CuZn(110) on LaGaO3(120) (orthorhombic perovskite structure) | ML-r²SCAN+rVV10 (remark: this method failed a lab check) | ideal work of separation: 1.0 J/m^2
cubic TaNi₄Ag(100) surface (F4̄3m, No. 216) | ML-RPBE | E_ads(S) from RPBE: -2.2 eV
monoclinic Ba₂SnBiSb (P2₁/m, No. 11) | ML-HSE06 hybrid DFT | estimated bandgap: 0.1 eV
orthorhombic LuHfMg₃N (Cmcm, No. 63) | ML-r2SCAN meta-GGA | formation energy: -0.6 eV/atom
a-ZrO₂–La₃Al interface | ML-r2SCAN meta-GGA (remark: a learned potential made the glass) | work of separation with slabs frozen at the interface geometry: 3.7 J/m^2
amorphous Si59W21Bi20 oxide | ML-r²SCAN+rVV10 (remark: a learned potential made the glass) | formation energy per atom (E_form): -2.5 eV/atom
orthorhombic Na₃B₆O₁₀Br(121) surface (Pnma, No. 62), from the bulk band edges | ML-HSE06 hybrid DFT | ionization potential: 7.9 eV
Al4Mo12N21 (P-62m), (0001) surface | ML-r2SCAN meta-GGA | electron work function: 6.3 eV
Im-3m K(111) on I41/amd HfSiO4(100) | ML-r²SCAN+rVV10 with HSE06 band edges (remark: this method failed a lab check) | Schottky barrier height for electrons: 1.4 eV
tetragonal PdAu₆Tl (I4/mmm, No. 139) | ML-r2SCAN meta-GGA | intraband plasma frequency: 6.4 eV
FeNiSeS (P1) | ML-HSE06, on the structure from r²SCAN+U | ε_inf: 11
cubic ordered Mg₀.₇₅Hg₀.₂₅S (P4̄3m, No. 215), Sn incorporated on the Mg sublattice (SnMg) | ML-r²SCAN with HSE06 band edges (remark: further charges may be stable) | E(0/+1) - E_VBM: 2.0 eV